Values estimated by a neural network for materials that may not exist (not first-principles results).

ML-DFT (r2SCAN) run on Ag3 Ga2 S3 Te3 [Pbca] finished: modulus of rigidity (G) = 14.1 GPa
ML-DFT (r2SCAN) run on KTh2(PO4)3 [R-3c] finished: modulus of rigidity (G) = 34.2 GPa
ML-DFT (r2SCAN) run on Ru2 Sb1 Se2 Sr2 [C2/m] finished: plasma frequency ω_p = 2.44 eV
an ML model of a learned potential run on amorphous Si57La35Y8 oxynitride with 6% N finished: mass density (ρ) = 4.17 g/cm³